# Output of a DFT surrogate for known or invented materials (not first-principles results)

ML-r2SCAN+rVV10 predicts that Cs8CaPu2Cl8F10 (Ccce, #68) has a density of 4.33 g/cm³.

ML-r2SCAN meta-GGA gives ordered Mg0.5Zn0.5Au (Fm-3m, #225) an absorption of a small sphere in water (700 to 1350 nm) of 2.23 μm²/μm³.

ML-HSE06 hybrid DFT gives Sr6Al2Cd2Pt2O15(201) (Cm, #8) (from the bulk band edges) an electron affinity of 1.91 eV.

ML-HSE06 hybrid DFT predicts that zinc hexafluorostannate (P-31c, #163) has an electronic polarisability of 7.2 Å³ per formula unit.

ML-r2SCAN meta-GGA gives Ca2Mn2Ag2C (C2/m) a mean field temperature of 961 K.

ML-r2SCAN meta-GGA predicts that Mg12Zn6Sc (R-3, #148) has an interband ε2 (2 eV) of 20.6.

ML-r2SCAN meta-GGA predicts that Si2NiB2 (I4/mmm, #139) (remark: probably metallic, and in good metals electrons carry most of the heat) has a minimum lattice thermal conductivity of 2.12 W/(m K).

ML-r2SCAN+rVV10 gives Al5As3TeS2 (C2/c) a net magnetic moment of 0.000 μB per atom.

ML-r2SCAN meta-GGA gives Zr2Ni3Al9 (C2/c, #15) a highest plasma frequency of 2.43 eV.

ML-HSE06 hybrid DFT predicts that PtNCl (R-3m) has a reflectance below the gap of 0.189.

ML-r2SCAN meta-GGA predicts that Cu2BeSiO4(010) (Pmn2_1, #31) has a tensile surface stress averaged over directions of 0.29 N/m.

ML-HSE06 hybrid DFT predicts that TiTe2O8 (P-31c, #163) has a predicted least direct gap of 3.64 eV.

ML-r2SCAN meta-GGA gives Pd2CoCu (P4/mmm, #123) a least unscreened plasma energy over polarisations of 5.98 eV.

ML-r2SCAN shifted to the HSE06 gap + spin-orbit coupling predicts that CdHI2 (C2/m) has a refractive index at 589 nm of 2.17.

ML-r2SCAN+rVV10 predicts that Cs5Y5Zn2Cd3Se15 (Cmcm, #63) has a hole density of states mass of 1.64 m_e.

ML-r2SCAN meta-GGA predicts that NiPd4Cu (P4/mmm) has a cohesive energy of 4.23 eV/atom.